{"formula": "monoclinic SnV₅Sb₂", "sg": "Pm, monoclinic", "xc": "ML-DFT (r2SCAN)", "shear modulus [GPa]": 57}
{"formula": "K3RbU4B8O24", "sg": "P-1", "case": "at 300 K", "xc": "ML-r2SCAN+rVV10", "isotopically pure lattice thermal conductivity [W/(m K)]": 1.47}
{"formula": "orthorhombic MnZnBaTe₃", "sg": "Cmcm, orthorhombic", "case": "Zn hopping between interstitial positions, ion charge: 2, path: the easiest", "xc": "ML-HSE06 on a learned potential's paths", "migration barrier [eV]": 0.54}
{"formula": "orthorhombic Ru₃GeO₈", "sg": "C222, orthorhombic", "case": "vacant Ru site", "xc": "ML-r2SCAN with HSE06 band edges", "remark": "further charges may be stable", "transition level above valence band (+1/0) [eV]": 0.63}
{"formula": "monoclinic Nb₅As₂Se₂(101̄)", "sg": "C2/m, monoclinic", "xc": "ML-DFT (r2SCAN)", "adsorption energy of S by r2SCAN [eV]": -1.35}
{"formula": "orthorhombic Re₂Ta₂SiGe", "sg": "Pnma, orthorhombic", "xc": "ML-DFT (r2SCAN)", "formation energy [eV/atom]": -0.31}
{"formula": "Au₃Mn gate on amorphous ZrO₂", "xc": "ML-DFT (r2SCAN)", "remark": "a learned potential made the glass; this method failed a lab check", "effective work function [eV]": 4.61}
{"formula": "SiSe2", "sg": "Pca21", "case": "Al on Si's site, in the growth that favours it most", "xc": "ML-r2SCAN with HSE06 band edges", "remark": "further charges may be stable", "formation energy with Fermi level in mid gap [eV]": -0.08}
{"formula": "Cr₂AlC(0001) [P6₃/mmc] grown on TiS₃(001) [P2₁/m]", "xc": "ML-r2SCAN+rVV10", "remark": "this method failed a lab check", "work of separation [J/m²]": 3.30}
{"formula": "amorphous Ta₀.₇₈Nb₀.₀₃B₀.₁₉", "xc": "ML-DFT (r2SCAN)", "remark": "a learned potential made the glass; the modulus is about 15% above a fully relaxed glass's", "Young's modulus [GPa]": 183}
{"formula": "amorphous NbYO₄/4H-SiC", "xc": "ML-r2SCAN with hybrid band edges", "remark": "a learned potential made the glass; this method failed a lab check", "electron barrier [eV]": -0.28}
{"formula": "orthorhombic Mg₅Se₄S", "sg": "Cmc2₁, orthorhombic", "xc": "ML-DFT (r2SCAN)", "bulk modulus [GPa]": 52}
{"formula": "amorphous Si₀.₅₂B₀.₃Ti₀.₁₈O₁.₈₅", "xc": "ML-r2SCAN+rVV10", "remark": "a learned potential made the glass", "density [g/cm³]": 2.32}
{"formula": "tetragonal NiPaTh₂GeC(101)", "sg": "I4/mcm, tetragonal", "xc": "ML-BEEF-vdW, on RPBE's structures", "adsorption energy of H by BEEF-vdW [eV]": -0.80}
{"formula": "rhombohedral MoTiZn₂N₄", "sg": "R3m, rhombohedral", "case": "neutral vacant N site, N-rich", "xc": "ML-DFT (r2SCAN)", "formation energy [eV]": 1.42}
{"formula": "tetragonal AuAg₂Pu₃Zr₂", "sg": "P4̄m2, tetragonal", "xc": "ML-DFT (r2SCAN)", "shear modulus [GPa]": 29.1}
{"formula": "monoclinic GaFr₃S₃(001)", "sg": "P2₁/c, monoclinic", "case": "from the bulk band edges", "xc": "ML-hybrid DFT (HSE06)", "ionization energy [eV]": 4.21}
{"formula": "monolayer WSi₂N₄ supported on NiSi₂(110)", "xc": "ML-r2SCAN+rVV10 with HSE06 band edges", "remark": "this method failed a lab check", "electron barrier [eV]": 1.58}
{"formula": "cubic Sc₃GeB(221)", "sg": "Pm3̄m, cubic", "xc": "ML-DFT (r2SCAN)", "surface energy [J/m2]": 1.67}
{"formula": "cubic SnEuPd₄", "sg": "F4̄3m, cubic", "xc": "ML-DFT (r2SCAN)", "formation energy [eV/atom]": -0.58}
{"formula": "orthorhombic RuTi₃Ca₆S₁₄", "sg": "Amm2, orthorhombic", "xc": "ML-hybrid DFT (HSE06)", "estimated band gap [eV]": 1.03}
{"formula": "amorphous As₀.₂₆Se₀.₇₄", "xc": "ML-r2SCAN+rVV10", "remark": "a learned potential made the glass", "formation energy [eV/atom]": 0.02}
{"formula": "InₓGa₁₋ₓSb (x = 0.5)–MgSe heterointerface, strained to Hg₀.₁₂₅Mg₀.₈₇₅Se (001)", "xc": "ML-HSE06 with spin–orbit coupling", "remark": "this method failed a lab check", "hole barrier from the first layer into the second [eV]": 2.54}
{"formula": "amorphous Ge₀.₅₄As₀.₀₃Sb₀.₄₃", "xc": "ML-r2SCAN+D3", "remark": "a learned potential made the glass", "estimated gap without tail states [eV]": 1.12}
{"formula": "La₀.₅Y₀.₅Al₀.₇₅In₀.₂₅O₃–NaSbO₃ heterointerface, strained to NaNbO₃ (001)", "xc": "an ML model of a dielectric-dependent hybrid with spin–orbit coupling", "remark": "this method failed a lab check", "electron barrier from the first layer into the second [eV]": -3.98}
{"formula": "amorphous Ti₀.₇₉La₀.₂₁O₁.₉", "xc": "ML-DFT (r2SCAN)", "remark": "a learned potential made the glass", "static dielectric constant": 29.8}
{"formula": "tetragonal Be₅Te₃O₂", "sg": "I4̄m2, tetragonal", "xc": "ML-DFT (r2SCAN)", "bulk modulus [GPa]": 83}
{"formula": "In₀.₇₅Al₀.₂₅As₀.₂₅P₀.₇₅–MgS₁₋ₓSeₓ (x = 0.5) heterointerface, strained to ZnSe (001)", "xc": "ML-HSE06 with spin–orbit coupling", "remark": "this method failed a lab check", "electron barrier from the first layer into the second [eV]": 0.39}
{"formula": "orthorhombic Cd₂ZnMg₂Se₂S₃", "sg": "Pmc2₁, orthorhombic", "case": "Sm on the Cd site", "xc": "ML-hybrid DFT (HSE06)", "remark": "further charges may be stable; 4f levels left out", "transition level above valence band (+1/0) [eV]": 2.69}
{"formula": "BeMg2V2O8", "sg": "P21/c", "xc": "ML-r2SCAN+U, with HSE06's ε∞", "static dielectric constant": 8.0}
{"formula": "monoclinic C₁₄H₁₂CdN₄OS₂", "sg": "C2/c, monoclinic", "xc": "ML-r2SCAN+rVV10", "bulk modulus [GPa]": 15.6}
{"formula": "Cs2MnCl5", "sg": "P4/mmm", "xc": "ML-r2SCAN+U", "mean electron effective mass [m_e]": 3.7}